Estimates for ideal, clean interfaces

## hexagonal Pt₂B(0001)/trigonal Ti₃O(0001) interface
ML-r²SCAN+rVV10 results
work of separation: 6 J/m²

## FeSi-type PdGa(110)/monoclinic Nb₂Se(100) interface
ML-r²SCAN+rVV10 results
work of separation: 2.1 J/m²

## P6/mmm TiB2(0001) on I-42d CuInS2(101)
ML-r²SCAN+rVV10 results
remark: this method failed a lab check: work of separation
work of separation: 3.7 J/m²

## hexagonal Pm(0001)/D0a Cu₃Al(001) interface
ML-r²SCAN+rVV10 results
work of separation: 2.9 J/m²

## Ta(110) on top of B-terminated W₂B(001)
ML-r²SCAN+rVV10 results
remark: this method has passed no lab check, and failed one on pairs that react
work of separation: 5.5 J/m²

## I4/mmm Pt2Si(100) on P63/mmc Ti2AlC(0001)
ML-r²SCAN+rVV10 results
work of separation: 4.6 J/m²

## cubic Ir(111)/anticotunnite Cs₂S(100) interface
ML-r²SCAN+rVV10 results
remark: this method failed a lab check: work of separation
work of separation: 0.8 J/m²

## tetragonal CuAl₂(110)/face-centered cubic Rh(100) interface
ML-r²SCAN+rVV10 results
work of separation: 5.5 J/m²

## body-centered cubic Na(110)/orthorhombic Ba₃P₄(010) interface
ML-r²SCAN+rVV10 results
remark: this method failed a lab check: work of separation
work of separation: 0.5 J/m²

## L21 Co₂MnSn(110)/orthorhombic PtGe₂(101) interface
ML-r²SCAN+rVV10 results
work of separation: 2.8 J/m²

## CsCl-type HoRh(110)/rhombohedral CaCN₂(11-20) interface
ML-r²SCAN+rVV10 results
remark: this method failed a lab check: work of separation
work of separation: 1.1 J/m²

## cubic Nb₃Sn(110)/t-ZrO₂(100) interface
ML-r²SCAN+rVV10 results
remark: this method failed a lab check: work of separation
work of separation: 2.5 J/m²

## cubic SrMg(100)/cubic YPt₃(110) interface
ML-r²SCAN+rVV10 results
work of separation: 4 J/m²

## C49 ZrSi₂(010)/tetragonal VNi₃(001) interface
ML-r²SCAN+rVV10 results
work of separation: 5 J/m²

## Pm-3m SrTl(100) on Pm-3m SrZrO3(110)
ML-r²SCAN+rVV10 results
remark: this method failed a lab check: work of separation
work of separation: 1 J/m²

## 1T-PtTe₂(0001)/tetragonal AgAuF₄(112) interface
ML-r²SCAN+rVV10 results
remark: this method failed a lab check: work of separation
work of separation: 0.5 J/m²

## cubic LuPd(100)/tetragonal Bi₂OS₂(001) interface
ML-r²SCAN+rVV10 results
remark: this method failed a lab check: work of separation
work of separation: 3.3 J/m²

## P-3m1 MgCl2(0001) on P63mc GaN(0001)B
ML-r²SCAN+rVV10 results
work of separation: 0.3 J/m²

## half-Heusler TmNiSb(100)/cubic AgCl(100) interface
ML-r²SCAN+rVV10 results
work of separation: 1.4 J/m²

## tetragonal Hf₂Ge(101)/orthorhombic SrCO₃(101) interface
ML-r²SCAN+rVV10 results
remark: this method failed a lab check: work of separation
work of separation: 1 J/m²

## cubic CsAu(110)/NaCl-type NaH(100) interface
ML-r²SCAN+rVV10 results
work of separation: 0.3 J/m²

## trigonal BiPO₄(10-10)/orthorhombic Na₂PtO₂(001) interface
ML-r²SCAN+rVV10 results
work of separation: 0.7 J/m²

## α-Ta(110)/thortveitite-type In₂Si₂O₇(010) interface
ML-r²SCAN+rVV10 results
remark: this method failed a lab check: work of separation
work of separation: 2.9 J/m²

## CsCl-type TbMg(110)/cubic SiGe(110) interface
ML-r²SCAN+rVV10 results
remark: this method failed a lab check: work of separation
work of separation: 2.6 J/m²